Q: What does ML-r2SCAN meta-GGA give for Ta2NbIr [P42/mmc]?
A: The absorptive part of the interband relative permittivity at 5 eV is 12.

Task: estimate the ML-r2SCAN meta-GGA result for trigonal Mg8Ag18Pd6PtAu3 [P3, No. 143].
Answer: absorptive part of the interband relative permittivity at 5 eV 3.9

Q: What does ML-r2SCAN meta-GGA give for trigonal La3MgGa2 [P-3m1, No. 164]?
A: The absorptive part of the interband relative permittivity at 5 eV is 5.6.

Q: What does ML-r2SCAN meta-GGA give for Ag6InSn2 [C2/m]?
A: The absorptive part of the interband relative permittivity at 5 eV is 3.6.